Learned estimates of DFT results for known or invented materials

an ML model of a dielectric-dependent hybrid with spin–orbit coupling run on β-Ga1.75In0.25O3/β-Al0.75In0.5Ga0.75O3 heterojunction grown on β-Al1.5Ga0.5O3(010) (remark: this method failed a lab check) finished: conduction band offset of β-Al0.75In0.5Ga0.75O3 with respect to β-In0.25Ga1.75O3 = 0.16 eV
ML-r²SCAN run on Al3Hf on amorphous Al2O3 (remark: a learned potential made the glass; this method failed a lab check) finished: effective metal work function = 3.69 eV
ML-r²SCAN run on Sc11Ga3P2Ru (P31m) finished: E_form = -0.76 eV per atom
ML-r²SCAN+rVV10 with HSE06 band edges run on monolayer phosphorene on Mo(111) (remark: this method failed a lab check) finished: Schottky barrier Φn = 0.85 eV
an ML model of an optimally tuned hybrid with spin-orbit coupling run on VAgK2Te4 (Fddd) finished: predicted bandgap = 1.47 eV
ML-r²SCAN+rVV10 run on cubic La(110) with a cubic Al(111) overlayer (remark: this method failed a lab check) finished: ideal work of separation (W_sep) = 2.10 J m-2
ML-HSE run on BiY18Te2O36(3 0 1) slab (I-4), from the bulk band edges finished: valence band maximum below the vacuum level = 6.07 eV
ML-HSE06 with spin–orbit coupling run on In0.5Al0.1875Ga0.3125As/In0.6875Ga0.3125As0.75Sb0.25 on InP(001) (remark: this method failed a lab check) finished: conduction band offset of In0.6875Ga0.3125As0.75Sb0.25 with respect to In0.5Al0.1875Ga0.3125As = -0.20 eV